Properties predicted by machine learning for materials that may not exist (not first-principles results).

We ran ML-r2SCAN+rVV10 on In27AsP26 [F-43m] and found that its incompressibility is 70 GPa.
When K4IrO4 [C2/m] is calculated with ML-r2SCAN, the incompressibility is 38 GPa.
We ran ML-r2SCAN on RbBaYWO6 [F-43m] and found that its incompressibility is 145 GPa.
We ran ML-r2SCAN on CaAgPO4 [P21/c] and found that its incompressibility is 81 GPa.
We ran ML-r2SCAN on Na5Ge2Se5 [P-1] and found that its incompressibility is 23 GPa.
We ran ML-r2SCAN+rVV10 on Cs3Cu2I5 [Pnma] and found that its incompressibility is 13 GPa.
When I10H8Cl2MnN2 [Pban] is calculated with ML-r2SCAN+rVV10, the incompressibility is 13 GPa.
When Ta3NiRuPt2 [Pmma] is calculated with ML-r2SCAN, the incompressibility is 257 GPa.
We ran ML-r2SCAN on Ti2W2B4C3 [P-62m] and found that its incompressibility is 310 GPa.
We ran ML-r2SCAN on MnRhSn6 [C2/m] and found that its incompressibility is 66 GPa.
We ran ML-r2SCAN on LaSc2Ag [P4/mmm] and found that its incompressibility is 52 GPa.
We ran ML-r2SCAN+rVV10 on Zr9Ag4As3Se10 [Cm] and found that its incompressibility is 79 GPa.
When Na3BiRu2(SO4)6 [P-1] is calculated with ML-r2SCAN, the incompressibility is 48 GPa.
When SrAgMg4In2 [R-3m] is calculated with ML-r2SCAN, the incompressibility is 41 GPa.
When Zr2Pt2In [P4/mbm] is calculated with ML-r2SCAN, the incompressibility is 156 GPa.
When ScRuRhSi2 [I-4m2] is calculated with ML-r2SCAN, the incompressibility is 178 GPa.
We ran ML-r2SCAN+rVV10 on RbBr [Fm-3m] and found that its incompressibility is 15 GPa.
When Nb3BiO2 [P63/mmc] is calculated with ML-r2SCAN+rVV10, the incompressibility is 160 GPa.
We ran ML-r2SCAN+U on MnSn2SbO8 [Cmmm] and found that its incompressibility is 199 GPa.
When Y2Ti3Mn4Nb2Ru9 [Fm-3m] is calculated with ML-r2SCAN, the incompressibility is 189 GPa.
When Ba3WN4 [Pbca] is calculated with ML-r2SCAN, the incompressibility is 55 GPa.
When Sr2CaS2O [P-1] is calculated with ML-r2SCAN, the incompressibility is 58 GPa.
We ran ML-r2SCAN on Li4CaW3O12 [P2/c] and found that its incompressibility is 83 GPa.
We ran ML-r2SCAN on Be2H2Se [I-42d] and found that its incompressibility is 53 GPa.